# Surrogate-model predictions (not calculations)

ML-DD-RSH-CAM gives LuLiO2 [R-3m] an estimated E_gap of 7.62 eV.
ML-DFT-HSE06 gives RuNaRbO5 [Imm2] an estimated E_gap of 2.26 eV.
ML-DFT-HSE06 predicts that GeLaP2Se6 [P21/c] has an estimated E_gap of 2.37 eV.
ML-DD-r2SCANH with spin-orbit coupling gives AgMg2InO4 [Pmn21] an estimated E_gap of 3.09 eV.
ML-G0W0 with spin-orbit coupling gives NbS2Br2 [Cmme] an estimated E_gap of 2.55 eV.
ML-GW (G0W0@r2SCAN) predicts that BeMg3S4 [I-42m] has an estimated E_gap of 5.55 eV.
ML-DFT-HSE06 predicts that CeRbBr5 [C2/c] has an estimated E_gap of 2.26 eV.
ML-G0W0 with spin-orbit coupling gives Ca2SrGeS4 [P3m1] an estimated E_gap of 2.34 eV.